Calculated results with some random noise added

approximate HSE06 predicts that one Al atom in place of a host Zn atom and one Hf atom in place of a host In atom on neighbouring sites in InGaZnO4 [P2/m] (an ordered alloy) has a neutral-state association energy of 0.01 eV.
approximate HSE06 gives the Zr_Sc-V_Sc complex in cubic Sc2O3 [Ia-3] (remark: the host may rearrange around Zr_Sc–v_Sc(+1)) an energy released by the reaction Zr_Sc(+1) + v_Sc(0) → Zr_Sc–v_Sc(+1) of 0.77 eV.
approximate HSE06 gives a vacancy on the Sr sublattice directly beside a single Al atom replacing Ti in tetragonal SrTiO3 [I4/mcm] (remark: sensitive to the host's soft mode; the perfect host can distort, which the reference lacks) a pair binding energy for a Fermi level at the conduction band's bottom of -0.44 eV.
approximate HSE06 gives a complex of oxygen at a fluorine site and a H_i interstitial in fluorite CaF2 a binding energy when E_F lies at mid-gap of 2.73 eV.
approximate HSE06 gives substitutional La on the Hf sublattice next to La replacing a Hf atom in o-HfO2 [Pca21] a binding energy in the neutral charge state of 0.68 eV.
approximate HSE06 gives a complex of B substituting for Ga and substitutional Li on the Ga sublattice in wurtzite GaN (remark: the host may rearrange around B_Ga–Li_Ga(+1)) a pair binding energy (B_Ga(0) + Li_Ga(+1) → B_Ga–Li_Ga(+1)) of 0.72 eV.
approximate HSE06 predicts that the nearest-neighbour pair of the Zr-on-La substitution and Ge on the La sublattice in hexagonal La2O3 has a stabilization energy of the pair in Ge_La(-3) + Zr_La(+1) → Ge_La–Zr_La(-2) of 0.55 eV.
approximate HSE06 predicts that the Bi_Ge-S_Ge pair in diamond-cubic Ge (remark: a level of Bi_Ge–S_Ge(0) may be missing) has a binding energy in the neutral charge state of 1.59 eV.
approximate HSE06 predicts that Pt substituting for Si with one Ga atom in place of a host Si atom as its nearest neighbour in diamond cubic Si [Fd-3m] has an equilibrium binding energy at the valence band's top of 1.29 eV.
approximate HSE06 gives a single Sr atom replacing Hf directly beside one C atom in place of a host O atom in HfZrO4 [Pc] (an ordered alloy) a complex binding energy, C_O(0) + Sr_Hf(-2) → C_O–Sr_Hf(-2) of 0.09 eV.
approximate HSE06 predicts that a nearest-neighbor pair of P replacing a Si atom and C on the Si site in 4H-SiC has a binding energy of the -1 complex of 0.26 eV.
approximate HSE06 predicts that substitutional C on the O site directly beside the Hf_Zr substitutional defect in monoclinic ZrO2 [P21/c] has a binding energy (positive if they attract) (C_O(-2) + Hf_Zr(0) → C_O–Hf_Zr(-2)) of -0.29 eV.